A fitted model's guesses for possibly hypothetical materials.

We ran ML-DFT (r2SCAN) on Mo4BiSe2 (space group Cmcm) and found that its longitudinal sound speed is 3.66 km/s.

When SrMg₁₄ZnTe₁₆ (space group No. 47) is calculated with ML-DFT (r2SCAN), the longitudinal sound speed is 4.19 km/s.